Crystal, Space group, Method, Total (electronic + ionic) dielectric constant
ZrP2O7, P21/c, ML-DFT-r2SCAN, 7.4
ordered Hg0.125Zn0.875Te, #31, ML-r2SCAN and r2SCAN+rVV10, 11.1
SrLaScZrO6, C2/m, ML-DFT (LDA), 35.6
CaMg15SnSi7O32, #8, ML-DFT-PBEsol, 9.5